Read every value below as a machine-learned estimate of what the stated method would give, not as a calculation or measurement. Some random noise has been added.

Q: What is the surrogate r2SCAN+rVV10 work of separation after relaxation for Ru(0001)/MoO₂(100) with nitrogen impurities at 8.5e14 cm⁻² between film and substrate (remark: this method has passed no lab check, and failed one on pairs that react)? A: 2.03 J m-2.
Here the relaxed work of adhesion for the Pb(001)/Ti₂N(111) interface after the addition of nitrogen at an areal density of 2.1 nm^-2 (remark: not checked against measurements) is given by surrogate r²SCAN as about 0.43 J m-2.
The surrogate r²SCAN prediction for the relaxed interfacial work of separation of the Ru(0001)/Sr-ended SrSnO₃(010) boundary decorated with 1.1e15 chromium atoms per square centimetre (remark: not checked against measurements) is 1.7 J m-2.
Q: What is the surrogate r2SCAN+rVV10 relaxed work of separation (cost per unit area of detaching the film, with the impurity on the more favourable face) for Hf-ended SrHfO₃(101) coated with Pd(111), with phosphorus at an areal density of 12.1 nm^-2 at the boundary (remark: this method failed a lab check: a work of adhesion's change between two substrates)? A: 0.43 J m-2.
For the relaxed work of adhesion for a layer of Sn(100) on a substrate of B-ended ScB₂(0001) with zirconium at a coverage of 1.08 ML sandwiched between them (remark: this method has passed no lab check, and failed one on pairs that react), the surrogate r2SCAN+rVV10 value is about 3.2 J m-2.
The table lists the surrogate r²SCAN relaxed separation energy per unit area for the Al(001)/Ti-ended TiB₂(0001) boundary decorated with an amount of chlorine equivalent to 1/2 ML (remark: not checked against measurements) as 0.4 J m-2.
Turning to the interface between Ag(111) and Ti-ended Ti₅Si₃(101̄1) containing oxygen impurities at 4.9e14 cm⁻² (remark: this method has passed no lab check, and failed one on pairs that react), the surrogate r2SCAN+rVV10 work of separation amounts to about 1.1 J m-2.
According to surrogate r²SCAN, the relaxed film-substrate work of separation for a film of Cr(110) on Pb-ended PbTiO₃(100) with nitrogen at 0.38 monolayer coverage at the interface (remark: not checked against measurements) equals 0.74 J m-2.
Note that the surrogate r²SCAN interfacial work of separation for Ni(001)/SrO(001) with chlorine at a dose of 5.7e14 cm^-2 between film and substrate (remark: not checked against measurements) is 0.6 J m-2.
In surrogate r2SCAN+rVV10, the work of separation associated with a layer of Zn(0001) on a substrate of LiGaO₂(100) with 6.3 nitrogen atoms per square nanometre sandwiched between them (remark: this method failed a lab check: a work of adhesion's change between two substrates) is 1.06 J m-2.
The surrogate r²SCAN result for the relaxed work of adhesion of a layer of Cu(111) on a substrate of B-ended MgB₂(101̄4) with an amount of sulfur equivalent to 0.33 ML sandwiched between them (remark: not checked against measurements) is 1.35 J m-2.
Method: surrogate r²SCAN; property: relaxed adhesion energy (work per area to split the interface, minimized over which surface keeps the impurity); structure: Sn(100)/Mo₂B(101) with oxygen at a dose of 8.3e14 cm^-2 between film and substrate (remark: not checked against measurements); value: 0.7 J m-2.
Surrogate r2SCAN+rVV10 | Os(0001) in contact with C-ended WC(0001) across an interface containing 6.8e14 manganese atoms per square centimetre (remark: this method has passed no lab check, and failed one on pairs that react) | interfacial work of separation (both surfaces relaxed, impurity retained by the one that binds it more strongly) | 3.50 J m-2
